Output of a DFT surrogate for real and hypothetical materials (not first-principles results):

ML-r2SCAN predicts that triclinic Yb2Er2Al3Zn6Ni3B6 (space group P1) has a largest principal plasma frequency of 3.42 eV. ML-r2SCAN+rVV10 shifted to the HSE06 gap gives C6H16I2N2Pd (space group Cc) an Abbe's number of 12.2. ML-r2SCAN+rVV10 gives monoclinic Sn2GePdO6 (space group P21/m) a VB1–VB2 splitting of 0.259 eV. ML-r2SCAN+rVV10 gives monoclinic BaGeTe2 (space group P21/c) (calculated at 300 K) a percentage share of four-phonon interactions in the scattering of heat-conducting phonons of 12.2.